Task: estimate the ML-r²SCAN+rVV10 result for amorphous Hf53Mg33Y14 oxynitride with 84% N (remark: a learned potential made the glass).
Answer: density 7.50 g/cc

Q: What does ML-r²SCAN+rVV10 give for amorphous Ge₀.₀₅Te₀.₃₄Se₀.₆₁ (remark: a learned potential made the glass)?
A: The density is 4.86 g/cc.

Q: What does ML-r²SCAN+rVV10 give for amorphous Si₀.₄₈B₀.₄₃P₀.₀₉O₁.₈₃ (remark: a learned potential made the glass)?
A: The density is 2.09 g/cc.

Task: estimate the ML-r²SCAN+rVV10 result for amorphous Ge₀.₀₈As₀.₀₅Sb₀.₀₈Te₀.₇₉ (remark: a learned potential made the glass).
Answer: density 5.65 g/cc

Task: estimate the ML-r²SCAN+rVV10 result for amorphous Si₀.₄₂K₀.₄P₀.₁₈O₁.₄₉ (remark: a learned potential made the glass).
Answer: density 2.39 g/cc

Task: estimate the ML-r2SCAN result for Fe₀.₆₆Si₀.₁₂B₀.₂₂ glass (remark: a learned potential made the glass).
Answer: density 6.85 g/cc

Q: What does ML-r²SCAN+rVV10 give for amorphous Ta₀.₈₄Sc₀.₁₆O₂.₃₄ (remark: a learned potential made the glass)?
A: The density is 7.22 g/cc.

Task: estimate the ML-r²SCAN+rVV10 result for amorphous Ta69Mg31 oxide (remark: a learned potential made the glass).
Answer: density 6.97 g/cc

Q: What does ML-r²SCAN+rVV10 give for amorphous Ba₀.₄₆Sc₀.₂₃Hf₀.₁₆Al₀.₁₅O₁.₃₅ (remark: a learned potential made the glass)?
A: The density is 5.38 g/cc.

Task: estimate the ML-r²SCAN+rVV10 result for amorphous Ga25S75 (remark: a learned potential made the glass).
Answer: density 2.72 g/cc

Q: What does ML-r²SCAN+rVV10 give for amorphous Hf₀.₆₈In₀.₂₂Sr₀.₁O₁.₇₉ (remark: a learned potential made the glass)?
A: The density is 8.37 g/cc.

Q: What does ML-r²SCAN+rVV10 give for amorphous Sc₀.₄Ta₀.₃₅Hf₀.₂₅O₁.₉₇₅ (remark: a learned potential made the glass)?
A: The density is 7.04 g/cc.